Approximate values from a learned model for materials that may not exist (not first-principles results)

Calculations on In2TiBrCl5 [Imm2, #44] with ML-HSE06 yield a predicted band gap of 1.89 eV. With ML-r2SCAN+rVV10 with HSE06 band edges, we obtain for the cubic BaF2(111)/orthorhombic SiB3(110) heterointerface a valence-band edge of the film above that of the substrate of -5.34 eV. With ML-r²SCAN, we obtain for a neutral B vacancy defect (Vac_B) in B2CuO4 [I4/mmm, #139] (B-rich) a formation enthalpy of 9.04 eV. Calculations on the beryllium aluminum tin nitride BeAl2SnN4 [I-4, #82] with ML-HSE06 yield a predicted band gap of 3.70 eV. Calculations on ZnPtTeO6 [P42nm] with ML-r²SCAN yield a G of 83 GPa. Calculations on TiSiOF6 [P1, #1] with ML-r2SCAN+rVV10 yield a predicted band gap of 4.25 eV. Calculations on an orthorhombic NiSi(001)/tetragonal Ba2OTe(001) junction with ML-r2SCAN+rVV10 (remark: this method failed a lab check) yield an ideal work of separation (W_sep) of 0.75 J/m². With ML-PBEsol, we obtain for Sc6N2S [C2/m, #12] a bulk modulus B of 99 GPa. Calculations on BaCuO2 [Cmmm] with ML-r2SCAN+U+rVV10 yield a bulk modulus B of 103 GPa. With ML-r²SCAN, we obtain for In2AlPS3 [Cm, #8] a r2SCAN electronic dielectric constant of 6.03. Calculations on a dilute Tl solute in Au [Fm-3m] with ML-r²SCAN yield an enthalpy of solution from the pure element of 0.20 eV. With ML-PBE0, we obtain for a Be vacancy defect (Vac_Be) in rock-salt beryllium monoxide (remark: further charges may be stable) a (-/0) charge transition level above the VBM of 1.59 eV. Calculations on non-crystalline Al0.66Li0.21Si0.13O1.35 with ML-r2SCAN+rVV10 (remark: a learned potential made the glass) yield a ρ of 2.78 g/cm^3. With ML-r2SCAN+rVV10 with HSE06 band edges, we obtain for the orthorhombic LaRhO3(100)/monoclinic GdTaO4(001) heterointerface (remark: 4f levels left out) a valence-band edge of the film above that of the substrate of 1.85 eV. Calculations on a tetragonal PtS(100)/rhombohedral La2GeI2(0001) junction with ML-r2SCAN+rVV10 (remark: this method failed a lab check) yield an ideal work of separation (W_sep) of 0.52 J/m². Calculations on the (100) facet of SnO(SO4) [Pnma, #62] with ML-r²SCAN yield an ionization energy of 8.66 eV. With ML-HSE06, we obtain for N on O's site in Ca7Mg4TiCd2O15 [Pna21] (remark: further charges may be stable) a (0/+) charge transition level above the VBM of 0.74 eV. Calculations on TbZn4 [R-3] with ML-r²SCAN yield an electrical resistivity at 300 K of 35.3 μΩ·cm. With ML-HSE06, we obtain for the gadolinium bismuth oxide Gd3BiO7 [Cmcm, #63] an electronic contribution to the dielectric constant of 4.30. With ML-r2SCAN+rVV10, we obtain for ML MoS2/Ru(0001) a work per unit area to rigidly separate the interface of 1.71 J/m². Calculations on MgCaTeS [R3m] with ML-r2SCAN, quasi-harmonic to first order yield a r2SCAN-calculated average linear thermal expansivity at room temperature of 13.6 ×10⁻⁶ K⁻¹. With ML-r²SCAN, we obtain for the (101) surface of MnNbSe5 [P21/m] a r2SCAN-calculated adsorption energy E_ads for OOH of 4.02 eV. With ML-r2SCAN with HSE06's shift, we obtain for non-crystalline Sn0.58Zr0.28In0.14O1.93 (remark: a learned potential made the glass; this method failed a lab check) a predicted Tauc bandgap Eg of 3.13 eV. Calculations on Co on In's site in InGaO3 [P63/mmc] (in the growth that favours it most) with ML-r2SCAN with HSE06 band edges (remark: further charges may be stable) yield a defect formation energy E^f for a mid-gap Fermi level of 1.01 eV.